Estimates, from a fitted model

Each compound, then its ML-estimated highest phonon frequency [cm^-1]
Ca₂MgCrO₆ (calcium magnesium chromium oxide): 802
CsLaO₂ (cesium lanthanum oxide): 398
FeAsSe3: 313
Gd₆TiMn₃Ni₃O₂₀: 674
SrGd₂V₂Ni₃O₁₂: 845
GdFe₀.₆Cu₀.₄N₃ (gadolinium iron copper nitride) [#62]: 984
ErReSe₄ (erbium rhenium selenide): 264
LiInRh₄S₈ (lithium indium rhodium sulfide): 410